Estimates, from a fitted model

# ML-estimated bandgap [eV]; ML-estimated formation enthalpy [eV/atom]; ML-estimated melting point [K]; ML-estimated volume per atom V₀ [Å³]
Br1 O7 Pb6 Tl1 = 2.33, -1.10, 1005, 21.0
Cd4 Fe6 O29 Si8 = 2.48, -2.38, 1492, 11.28
Sn0.1Co0.9Se = 0.56, -0.35, 1168, 17.55
Ca1 K2 O7 Ta2 = 3.97, -3.00, 1821, 14.09
CuZn1.8Cd0.2AlSe4 = 2.32, -0.81, 1466, 22.4
Ba3 Li1 Nb3 O12 Zn1 = 3.92, -2.98, 1668, 13.69
Cs1 Ge2 In1 O6 = 4.21, -2.00, 1607, 15.49
Ba2NbGaO6 = 3.68, -3.02, 2057, 13.11
Cd0.21Mn0.79Ga2O4 = 3.35, -2.18, 1792, 11.04
Cu3Mg0.5Hg1.5Al3S8 = 2.04, -0.86, 1316, 19.82
Sr0.25Ca0.75SnO3 = 4.46, -2.61, 2143, 12.52
Ca3AlSb2.82As0.18 = 0.89, -0.96, 1468, 29.1
Ge0.12Sn0.88Sb2Se4 = 0.71, -0.33, 887, 26.8
N6 O8 V3 = 2.50, -1.06, 485, 14.03
Ca1 Te2 (Pa-3) = 1.41, -1.21, 1364, 32.0
MnHg3(SCl2)2 = 2.59, -0.82, 730, 25.3